orthorhombic Cu2 In2 Mg1 S5 [C222₁] by ML-r2SCAN → formation energy -0.82 eV/atom
triclinic Cr1 Ni1 O6 W1 [P1̄] by ML-HSE06 → predicted Eg 1.98 eV
K2NiF4-type CaNdAlO₄ (110) [I4mm] by ML-r2SCAN (remark: 4f levels left out) → E_vac − E_VBM 6.11 eV
triclinic Br3 Cd1 Cl2 [P1̄] by ML-r2SCAN+rVV10 (remark: without LO-TO splitting) → top zone-centre optical mode 284 1/cm
KLiMn2Hf4O12 [C2/m] by ML-r2SCAN+U and HSE06 → optical dielectric constant 3.73
87.2SiO₂·6.4Ta₂O₅·6.4MgO glass by an ML model of a learned potential → density (d) 2.82 g/cm³
hexagonal As3 B1 Ga2 O12 (0001) [P6₃/m] by ML-r2SCAN → E_vac − E_VBM 7.40 eV
orthorhombic F11 Pr1 Zr2 [Ibam], T/K = 300 by ML-r2SCAN → κL (isotopically pure) 1.23 W/(m·K)